This document contains no calculations or measurements, only machine-learned estimates of what each named method would give. Some random noise has been added.

ML-predicted r2SCAN puts the segregation energy (dopant energy at the best interface site minus that inside the semiconductor) for the H_i defect at the Si(110) face beneath a layer of Ru (remark: an idealized interface) at about -1.1 eV.
What does ML-predicted HSE06 give for the association energy (energy released on pairing, with all species neutral) of a substitutional Pt atom with the Sc-on-C substitution as its nearest neighbour in C? 2.7 eV.
Our ML-predicted HSE06 estimate of the binding energy for the Co_Ge substitutional defect with substitutional Mg on the Si site as its nearest neighbour in SiGe (remark: all defects neutral) is 0.8 eV.
The segregation energy obtained with ML-predicted r2SCAN for substitutional Zn on the Si site at an interface site in the TaIr3 (relaxed from COD 1538001)/Si(110) stack (remark: an idealized interface) is -2.2 eV.
At the ML-predicted r2SCAN level, the dopant segregation energy (positive if the dopant prefers the semiconductor interior to every interface site) for one Pt atom in an interstitial position at the interface that SiGe(110) forms with IrSi (remark: an idealized interface) is -1.60 eV.
In the case of a pair of adjacent defects in Ge (Fd-3m) comprising the W-on-Ge substitution and one Cr atom in place of a host Ge atom, the binding energy (drop in energy from two distant neutral defects to one neutral pair) from ML-predicted HSE06 is about 1.6 eV.
Based on ML-predicted r2SCAN, the relaxed adhesion energy (work per area to split the interface, minimized over which surface keeps the impurity) for a film of W(110) on LaAlO3(11-20) (rhombohedral perovskite structure) with B at a coverage of 0.83 ML at the interface (remark: not checked against measurements) is estimated at about 1.2 J/m².
The predicted capture energy (drop in energy on adding one neutral interstitial to the neutral cluster) for the defect in Ge made by adding an extra Zn atom between lattice sites to the BV cluster, using ML-predicted HSE06, is 4.8 eV.
